# Output of a DFT surrogate for possibly hypothetical materials (not calculations)

With ML-r²SCAN+rVV10, we obtain for La (0001) [P6$_3$/mmc]/ZnAl$_2$O$_4$ (110) [Fd$\bar{3}$m] (remark: this method failed a lab check) a separation work of 2.4 J/m². With ML-r²SCAN+rVV10, we obtain for P42/mbc PdSe(100) on P63mc GaN(11-20) (remark: this method failed a lab check) a separation work of 1.1 J/m². With ML-r²SCAN+rVV10, we obtain for Sb (0001) [R$\bar{3}$m]/CoSi$_2$ (111) [Fm$\bar{3}$m] (remark: this method failed a lab check) a separation work of 1.0 J/m². Calculations on Fm-3m HfN(100) on Cmcm ZrSi2(001) with ML-r²SCAN+rVV10 (remark: this method failed a lab check) yield a separation work of 2.2 J/m². With ML-r²SCAN+rVV10, we obtain for PtSe$_2$ (0001) [P$\bar{3}$m1]/ZrN (100) [Fm$\bar{3}$m], coincidence cell 2 (remark: this method failed a lab check) a separation work of 1.4 J/m². With ML-r²SCAN+rVV10, we obtain for Na (111) [Im$\bar{3}$m]/Sb$_2$S$_3$ (100) [Pnma] (remark: this method failed a lab check) a separation work of 1.0 J/m². With ML-r²SCAN+rVV10, we obtain for I4/mmm NbPd3(112) on P63mc BeO(0001)A (remark: this method failed a lab check) a separation work of 2.0 J/m². With ML-r²SCAN+rVV10, we obtain for P63/mmc Ti2AlC(0001) on Pnma HfSi(210) (remark: this method failed a lab check) a separation work of 3.8 J/m². Calculations on Ti$_2$AlN (0001) [P6$_3$/mmc]/ZrCoBi (110) [F$\bar{4}$3m], coincidence cell 2 with ML-r²SCAN+rVV10 (remark: this method failed a lab check) yield a separation work of 3.8 J/m². Calculations on AgCl (100) [Fm$\bar{3}$m]/Si$_3$N$_4$ (10$\bar{1}$0) [P6$_3$/m] with ML-r²SCAN+rVV10 (remark: this method failed a lab check) yield a separation work of 1.4 J/m². With ML-r²SCAN+rVV10, we obtain for CdSnP$_2$ (101) [I$\bar{4}$2d]/PtO$_2$ (010) [Pnnm] (remark: this method failed a lab check) a separation work of 2.3 J/m². With ML-r²SCAN+rVV10, we obtain for Fe (100) [Im$\bar{3}$m]/NaO (10$\bar{1}$0) [P$\bar{6}$2m] (remark: this method failed a lab check) a separation work of 2.9 J/m². Calculations on SmSF (001) [P4/nmm]/WSe$_2$ (0001) [P6$_3$/mmc] with ML-r²SCAN+rVV10 (remark: this method failed a lab check) yield a separation work of 0.3 J/m². Calculations on PbSe (100) [Fm$\bar{3}$m]/ScNbO$_4$ (110) [P2/c] with ML-r²SCAN+rVV10 (remark: this method failed a lab check) yield a separation work of 0.5 J/m². Calculations on GdAlO$_3$ (100) [Pnma]/ZnO (11$\bar{2}$0) [P6$_3$mc] with ML-r²SCAN+rVV10 (remark: this method failed a lab check) yield a separation work of 1.8 J/m². Calculations on Cu (111) [Fm$\bar{3}$m]/BaSnO$_3$ (110) [Pm$\bar{3}$m], coincidence cell 2 with ML-r²SCAN+rVV10 (remark: this method failed a lab check) yield a separation work of 1.5 J/m².